TlRbSnCl6 in P312, trigonal
functional: ML-r²SCAN+rVV10
CBM effective mass: 1.31 m0

Ge0.96875Si0.03125/Si0.40625Ge0.5Sn0.09375 (substrate: Si0.5Ge0.5(110))
functional: ML-HSE06 with spin–orbit coupling
remark: this method failed a lab check
conduction band offset ΔE_c (positive if lower in Si0.03125Ge0.96875): -0.21 eV

amorphous silicon aluminum oxynitride (Al/(Si+Al) = 0.28, N/(N+O) = 0.06)
functional: ML-r²SCAN with HSE06's shift
remark: a learned potential made the glass; this method failed a lab check
estimated E_Tauc: 6.39 eV

YVCo2Sb2 in Pmn21
functional: ML-r2SCAN meta-GGA
E_form: -0.49 eV atom⁻¹

Ga0.875Al0.125N/In0.375Al0.1875Ga0.4375N (substrate: GaN(10−10))
functional: ML-HSE06 with spin–orbit coupling
remark: this method failed a lab check
valence band offset ΔE_v (positive if lower in In0.375Al0.1875Ga0.4375N): -0.27 eV

Ca5As2 in C2/c, (010) surface
functional: ML-r2SCAN meta-GGA
surface energy σ: 0.61 J/m2

amorphous As46Al46Ta8 oxide
functional: an ML model of a learned potential
ρ: 3.65 g/cc

amorphous silicon-nitrogen-hydrogen (41 at.% Si, 7 at.% N and 52 at.% H, ρ = 1.806 g/cm³)
functional: ML-r²SCAN+rVV10
remark: a learned potential made the glass
Young modulus: 45.6 GPa

ZrO2 in P42/mnm, tetragonal, Y_Zr
functional: ML-r²SCAN with HSE06 band edges
remark: further charges may be stable
(0/-1) CTL above the VBM: 0.50 eV

HfNbMg in I4mm, tetragonal
functional: ML-r2SCAN meta-GGA
E_form: 0.08 eV atom⁻¹

Si2O(BO3)2(31-1) surface in Cm, monoclinic
functional: ML-r²SCAN+rVV10
surface energy σ: 0.95 J/m2

Bi(0001) on top of Y2O3(110)
functional: ML-r²SCAN+rVV10
remark: this method failed a lab check
interface separation energy: 0.46 J/m2